Estimated by a model fitted to DFT

Formula; Symmetry; System; Functional; Binding energy (positive if they attract) (Ca_Zr(-2) + Sr_Hf(-2) → Ca_Zr–Sr_Hf(-4)) [eV]
HfZrO4; No. 7; Ca-Sr pair (CaZr–SrHf), ordered alloy structure; ML-HSE06; -0.56